Rough figures, taken from calculations and perturbed at random

formula  symmetry  system  theory  remark  result
alpha-GaN  -  In on Ga's site next to Zn on Ga's site  approximate HSE06  -  binding energy with pair and constituents neutral 0.41 eV
wurtzite BeO  P63mc  B substituting for Be next to F on the O sublattice  approximate HSE06  B_Be–F_O(-3) can rearrange into a lower defect; B_Be–F_O(-4) can rearrange into a lower defect; B_Be–F_O(-4) may not be converged; B_Be–F_O can rearrange into a lower defect  ε(-3/-4) above the valence band maximum 8.68 eV
anatase TiO2  I41/amd  nearest-neighbor pair of yttrium substituting for titanium and yttrium in place of one titanium atom  approximate HSE06  -  neutral-state association energy 0.18 eV
ZnO  P63mc  Mo migration by the interstitial mechanism, wurtzite, charge +4, unpaired electrons: 2  approximate HSE06  In r2SCAN a form with the displaced host atom further from the guest, or the host further rearranged, lies up to 0.8 eV below the lowest compact form  migration barrier (within the (0 0 1) plane) 0.73 eV